These calculated values have been blurred a little, so none is exact

Formula & Symmetry & System & Method & Remark & Result \\
\hline
CuAu-I ordered InGaAs2 & P-4m2 & Si_Ga-H_i pair, an ordered alloy & approximate HSE06 & Si_Ga–H_i(+2) can rearrange into a lower defect & defect-pair binding energy for Si_Ga(+1) + H_i(+1) → Si_Ga–H_i(+2) -0.26 eV \\
bixbyite In2O3 & - & complex of Ga on the In site and a N atom occupying an O site & approximate HSE06 & - & location of ε(+3/+2) above the valence band edge 1.3 eV \\
zinc-blende AlAs & F-43m & substitutional O on the As sublattice beside O at an As site & approximate HSE06 & the host may rearrange around O_As–O_As(0) & binding energy (positive if they attract) (O_As(0) + O_As(0) → O_As–O_As(0)) 2.28 eV \\
litharge-type SnO & - & Si interstitial carrying total charge +2 & approximate r2SCAN & r2SCAN's barrier changed by +0.76 eV from the smaller supercell to the larger, so it may not be converged in the cell's size; The r2SCAN search in 216 sites also met a path whose top is at only about 1.3 eV & energy barrier for diffusion (excluding formation) (within the (0 0 1) plane) 2.13 eV \\
monoclinic HfO2 & P21/c & first-neighbour pair formed by Y occupying one Hf site and the Sn-on-Hf substitution & approximate HSE06 & - & transition level above valence band (0/-1) 0.54 eV \\
zinc-blende BAs & - & interstitial In with charge +1 & approximate HSE06 & In r2SCAN another form that isn't compact lies up to 0.4 eV below the one that the barrier counts from & long-range migration barrier (at least along [1 0 0]) 2.52 eV \\
WSe2 & - & mobile interstitial Fe, q = 0, bulk 2H, unpaired electrons: 2 & approximate r2SCAN & - & migration enthalpy (within the (0 0 1) plane) 0.87 eV \\
rhombohedral perovskite LaAlO3 & - & vacancy of Al next to a vacancy of O & approximate HSE06 & the host may rearrange around v_Al–v_O(+2); the host may rearrange around v_Al–v_O(+1) & thermodynamic charge transition level (+2/+1) from the valence band 0.61 eV \\